Surrogate-model predictions

Crystal; Functional; Remark; Work of separation [J/m²]
rock-salt NbN(100) on Ag₂F(01-11); ML-r²SCAN+rVV10; -; 2.16
cubic TaN(100) on Nd₂O₂Se(0001); ML-r²SCAN+rVV10; this method failed a lab check: work of separation; 1.38
P21/m MoTe2(001) on I4/mcm Ta2B(211); ML-r²SCAN+rVV10; -; 1.55
Ta₂B(101) on CaI₂(0001); ML-r²SCAN+rVV10; this method failed a lab check: work of separation; 0.44
Sn(100)/NiSi₂(110); ML-r²SCAN+rVV10; this method has passed no lab check, and failed one on pairs that react; 1.29
Nb₃Te₄(10-10) on NdCd(100); ML-r²SCAN+rVV10; -; 1.86
Hf₂S(10-12) on Pd₂Si(10-10); ML-r²SCAN+rVV10; -; 3.97
Fm-3m Ag(100) on Im-3m W(100); ML-r²SCAN+rVV10; -; 2.92
PtSi(101) on HfRu(110); ML-r²SCAN+rVV10; -; 3.83
Ag(100) on TaON(11-1); ML-r²SCAN+rVV10; this method failed a lab check: work of separation; 1.03
ScTe(10-10) on SrY₂O₄(100); ML-r²SCAN+rVV10; this method failed a lab check: work of separation; 0.47
CoAl(110)/polar orthorhombic hafnia-type HfO₂(100); ML-r²SCAN+rVV10; this method failed a lab check: a work of adhesion's change between two substrates; 1.48
La(111) on S-ended Ti2SC(0001) (211 MAX structure); ML-r²SCAN+rVV10; this method has passed no lab check, and failed one on pairs that react; 2.85
Pt₂Ge(11-21) on Pt₂B(0001); ML-r²SCAN+rVV10; -; 3.26
RuAl(110) on Cu₃Au(110); ML-r²SCAN+rVV10; -; 3.35
LaB₆(111) on Ag₂SO₄(001); ML-r²SCAN+rVV10; this method failed a lab check: work of separation; 1.4
Ta₅Si₃(110) on ThNi₂(10-11); ML-r²SCAN+rVV10; -; 3.79
P42/mnm ZnSb2O6(100) on Fm-3m AgBr(100); ML-r²SCAN+rVV10; -; 0.49
LuRh₂(111) on Ta₂N(0001); ML-r²SCAN+rVV10; -; 6.08
F-43m AlP(111)B on F-43m GaAs(111)A; ML-r²SCAN+rVV10; -; 2.68
Fm-3m HgPo(100) on P42/mnm NiF2(100); ML-r²SCAN+rVV10; this method failed a lab check: work of separation; 0.5
RuAl(110) on PbWO4(001) (scheelite structure); ML-r²SCAN+rVV10; this method failed a lab check: a work of adhesion's change between two substrates; 1.13
Zr₅Si₃(10-10) on MnPd(101); ML-r²SCAN+rVV10; -; 3.48
Hf(0001)/Al-terminated Ti₂AlN(0001); ML-r²SCAN+rVV10; this method has passed no lab check, and failed one on pairs that react; 3.61
cubic ZrO₂(111) on PbSe(100); ML-r²SCAN+rVV10; -; 0.51
Ir(110) on hexagonal YSi₂(10-11); ML-r²SCAN+rVV10; -; 4.83
Pd(100) on SrNiF₆(11-20); ML-r²SCAN+rVV10; this method failed a lab check: work of separation; 1.37
Dy₂O₂Te(102) on CaZn₂P₂(10-11); ML-r²SCAN+rVV10; -; 0.85
TaB₂(10-12) on NdCd(100); ML-r²SCAN+rVV10; -; 3.36
P63/mmc RhTe(10-11) on F-43m AlAs(110); ML-r²SCAN+rVV10; this method failed a lab check: work of separation; 1.23
Pm-3m FeNi3(100) on Pnnm NiSb2(110); ML-r²SCAN+rVV10; -; 3.15
Sb(0001) on BaZnF₄(110); ML-r²SCAN+rVV10; this method failed a lab check: work of separation; 0.3